formula  space group  system  method  ionisation energy [eV]
sodium zinc bromide NaZnBr3  R-3  (31-42) surface, from the bulk band edges  ML-r²SCAN+rVV10  7.2